ML estimates for materials that may not exist (not calculations):

Within ML-r2SCAN, Y2RhGa6 [#164] is found to have a shear modulus of 39.6 GPa.
β-Al1.25Ga0.75O3/β-Al0.75Ga1.25O3 on β-Al0.25Ga1.75O3(010) was studied in an ML model of a dielectric-dependent hybrid + SOC (remark: this method failed a lab check), where its hole barrier from the first layer into the second equals -0.09 eV.
BaSnTeO6 [#163] (at 300 K) was studied in ML-r2SCAN, where its isotopically pure lattice thermal conductivity equals 6.3 W/(m K).
AlAu on amorphous HfO2 was studied in ML-r2SCAN (remark: a learned potential made the glass), where its unrelaxed work of separation equals 2.03 J/m².